Estimates from a network trained on simulations for possibly hypothetical materials (not simulated directly).

Task: estimate the ML-r2SCAN meta-GGA result for orthorhombic samarium titanium sulfide Sm2TiS5 (Pnma, no. 62).
Answer: vibrational free energy at 50 K 38.2 meV/atom

Q: What does ML-r²SCAN+U give for hexagonal MoCo2V2MnO12 (P6_3/mmc, no. 194) (at T = 300 K)?
A: The phonon frequency below which 90% of the heat is carried is 236 cm^-1.